{"formula": "BaB4Se7 (120)", "sg": "Pmn2_1", "xc": "an ML model of the study of adsorption in HSE06+D4 (starting from r²SCAN+rVV10's structures)", "O adsorption energy (HSE06+D4) [eV]": 0.60}
{"formula": "CaCu2P2 (001)", "sg": "I4/mmm", "xc": "ML-BEEF-vdW, on RPBE's structures", "ΔE_ads of N* (DFT, BEEF-vdW) [eV]": -0.01}
{"formula": "W3Bi2S2 (51-1)", "sg": "C2/m", "xc": "ML-r²SCAN", "r²SCAN adsorption energy of S [eV]": -0.91}
{"formula": "MoN3 (10-11)", "sg": "R-3m", "xc": "ML-r²SCAN", "r²SCAN adsorption energy of OH [eV]": -0.40}
{"formula": "Y3Zr2N4 (01-11)", "sg": "P-3m1", "xc": "ML-RPBE", "RPBE ΔE_ads(*H) [eV]": -1.06}
{"formula": "Sr7Ta2O12 (10-10)", "sg": "R32", "xc": "an ML model of the study of adsorption in HSE06 (starting from r²SCAN's structures)", "E_ads of CO (HSE06) [eV]": -0.82}
{"formula": "Pd5Si (113)", "sg": "P4/mmm", "xc": "ML-RPBE", "adsorption energy of OH calculated with the RPBE functional [eV]": 0.04}
{"formula": "La3AsTe3", "sg": "P21/m", "case": "(001) surface", "xc": "ML-r²SCAN", "r²SCAN adsorption energy of OOH [eV]": 3.32}
{"formula": "LaMg4Cu2 (010)", "sg": "Cmmm", "xc": "ML-RPBE", "RPBE ΔE_ads(*H) [eV]": -0.26}
{"formula": "RuTa2 (0001)", "sg": "P-3m1", "xc": "ML-r²SCAN", "r²SCAN adsorption energy of Cl [eV]": -2.30}
{"formula": "Hf2Si3Se", "sg": "Cmcm", "case": "(023) surface", "xc": "ML-r²SCAN", "r²SCAN adsorption energy of H [eV]": -0.26}
{"formula": "Al3Zn7In3Ag4Mo6 (10-1)", "sg": "C2/m", "xc": "ML-RPBE", "RPBE ΔE_ads(*H) [eV]": -0.31}